Estimated by a model fitted to DFT

formula & space group & system & functional & remark & result \\
\hline
CuAu-I ordered InGaAs2 & P-4m2 & O on As's site next to a vacancy of Ga, an ordered alloy & estimated HSE & shallow levels aren't counted & ε(−/2−) − Ev 0.36 eV \\
diamond-cubic germanium & - & complex of tungsten on a lattice site and aluminum on a lattice site & ML-HSE & shallow levels aren't counted & ε(+/0) − Ev 0.66 eV \\
monoclinic ZrO2 & P21/c & La on Zr's site next to interstitial N & ML-estimated HSE & shallow levels aren't counted & ε(0/2−) − Ev 2.8 eV \\
C-type scandia & - & complex of an oxygen vacancy and aluminum on the scandium site & ML-predicted HSE & shallow levels aren't counted & ε(0/−) − Ev 5.43 eV \\
α-quartz silicon dioxide & - & complex of the nitrogen interstitial and arsenic on the silicon site & surrogate HSE & shallow levels aren't counted & ε(+/0) − Ev 1.76 eV \\
β-gallium(III) oxide & - & complex of molybdenum on the gallium site and lithium on the gallium site & ML-estimated HSE & shallow levels aren't counted & ε(−/2−) − Ev 4.08 eV \\
diamond cubic silicon & Fd-3m & complex of antimony on a lattice site and chromium on a lattice site & ML-estimated HSE & shallow levels aren't counted & ε(2+/+) − Ev 0.01 eV \\
rhombohedral LAO & R-3c & complex of the cobalt interstitial and carbon on the oxygen site & ML-estimated HSE & shallow levels aren't counted & ε(4+/3+) − Ev 2.14 eV \\
2H-molybdenum disulphide & - & complex of titanium on the molybdenum site and beryllium on the molybdenum site & ML-predicted HSE & shallow levels aren't counted & ε(−/2−) − Ev 0.69 eV \\
zinc-blende gallium(III) phosphide & - & complex of the manganese interstitial and arsenic on the phosphorus site & estimated HSE & shallow levels aren't counted & ε(2+/+) − Ev 0.43 eV \\
baddeleyite-type hafnia & - & complex of indium on the hafnium site and iron on the hafnium site & surrogate HSE & shallow levels aren't counted & ε(−/2−) − Ev 1.43 eV \\
4H-silicon carbide & - & complex of sulfur on the carbon site and sulfur on the carbon site & estimated HSE & shallow levels aren't counted & ε(2+/+) − Ev 2.72 eV \\
rutile germania & P42/mnm & complex of the fluorine interstitial and tantalum on the germanium site & ML-estimated HSE & shallow levels aren't counted & ε(+/0) − Ev 0.65 eV \\
θ-aluminum oxide & C2/m & complex of the potassium interstitial and fluorine on the oxygen site & surrogate HSE & shallow levels aren't counted & ε(2+/0) − Ev 5.15 eV \\
carbon & Fd-3m & complex of the chlorine interstitial and chromium on a lattice site & ML-predicted HSE & shallow levels aren't counted & ε(+/0) − Ev 2.88 eV \\
cubic aluminum arsenide & - & complex of tantalum on the aluminum site and calcium on the aluminum site & ML-HSE & shallow levels aren't counted & ε(0/−) − Ev 1.73 eV \\